Within ML-DFT-r2SCAN, CoSn4Ca [C2/c] is found to have a Drude plasma frequency of 3.38 eV.

Within ML-r2SCAN+rVV10, CsLaIn2Cl6 [R3] is found to have a conduction-band effective mass of 15.8 m_e.

The (21-30) surface of Ti5Ge3N [P63/mcm] was studied in ML-DFT-r2SCAN, where its γ_surf equals 2.04 J/m^2.

The Te_Ni defect in Sr2La4Ni2Te5Se5 [Pnma] was studied in ML-r2SCAN+rVV10 with HSE06 band edges (remark: further charges may be stable), where its acceptor level (0/-) above Ev equals 0.94 eV.

MgNi2Sb4S4O2F6 [Pbca] was studied in ML-r2SCAN+U, where its mh* equals 2.32 m_e.

Within ML-DFT-r2SCAN, Cu2MgO4 [Pbcm] is found to have a r2SCAN-calculated ε_inf of 9.2.

Within ML-DFT-r2SCAN, germanium dissolved at low concentration in Sc [P63/mmc] is found to have a solution energy E_sol (elemental solute reference) of -1.61 eV.

Within ML-r2SCAN+rVV10 with HSE06 band edges, Fm-3m Pt(100) on Fd-3m MgAl2O4(100) (remark: this method failed a lab check) is found to have an electron injection barrier of 3.55 eV.

Within ML-r2SCAN with HSE06 band edges, AlGaN2(0001) with a Ti2AlC overlayer (remark: this method failed a lab check) is found to have an electron injection barrier of 1.71 eV.

The Lu_H defect in C18H12Lu2O14 [P-1] was studied in ML-DFT-HSE06 (remark: further charges may be stable), where its donor level (+/0) above Ev equals 2.69 eV.

Within ML-r2SCAN+rVV10, a neutral Sb vacancy in InSbS3 [P21/m] (Sb-rich) is found to have an E_form of 2.26 eV.

Within ML-DFT-r2SCAN, amorphous ZnO-Ga2O3-SiO2-Al2O3 (molar ratio 65.9:15.6:14.4:4.2) (remark: a learned potential made the glass) is found to have an εs of 10.6.